Neural-network predictions for materials that may not exist

Compound  Space group  System  Functional  Remark  Result
cubic intermetallic Mg$_3$Ni$_2$In  Fd-3m, cubic  -  ML-r2SCAN  -  bulk modulus B$_0$ 80 GPa
K2RbAlAs2  Ibam  -  ML-r2SCAN+rVV10  -  isotropic average of the lattice thermal conductivity tensor at 300 K without isotopic disorder (phonon Boltzmann equation, r2SCAN meta-GGA) 1.30 W m-1 K-1
rhombohedral calcium indium hafnium oxide (CaIn$_2$HfO$_6$)  R3, rhombohedral  -  ML-HSE06  -  high-frequency dielectric constant ε$_∞$ 3.86
glassy Ge$_{11}$As$_{21}$S$_{68}$ (at.%)  -  -  an ML model of a learned potential  -  density 2.63 g cm⁻³
orthorhombic Zn$_2$GaPN$_4$  Pmn2$_1$, orthorhombic  Ga antisite on the N site (Ga$_{\mathrm{N}}$)  ML-r2SCAN with HSE06 band edges  further charges may be stable  acceptor level (0/-) above E$_v$ 2.73 eV
AcH$_2$(110)/TiGe$_2$(010) junction  -  -  ML-r2SCAN+rVV10  this method failed a lab check  separation work 1.71 J/m²
NbCoV  P-62m  -  ML-r2SCAN  -  rigidity modulus 81 GPa
Hf$_2$Ni/diamond(110) interface  -  -  ML-r2SCAN with HSE06 band edges  this method failed a lab check  electron injection barrier 4.37 eV
C11H10Cl2CuIN2S2  P-1  (1-10) surface  ML-r2SCAN+rVV10  -  surface energy per unit area 0.13 J/m²
Sn(100) on top of La-terminated X1 oxyorthosilicate-type La$_2$SiO$_5$(010)  -  -  ML-r2SCAN+rVV10 with HSE06 band edges  -  electron injection barrier 2.42 eV
tetragonal AgZnPO$_4$  I-4, tetragonal  -  ML-HSE06  -  estimated bandgap 3.72 eV
AgMg(CO3)2  C2/c  (22-1) surface, from the bulk band edges  ML-r2SCAN+U  -  ionization energy 7.05 eV